# Machine-learning estimates for known or invented materials (not simulated directly)

Compound, Space group, Theory, Shear modulus [GPa]
Ni2Hf3, "I4/mmm, tetragonal", ML-r2SCAN, 50
zincblende LiCl, -, ML-r2SCAN, 8.8
Cs2RbPO4, "Imm2, orthorhombic", ML-r2SCAN, 11.2
Zn15Ni16TiS32, "P-4, tetragonal", ML-r2SCAN, 32.7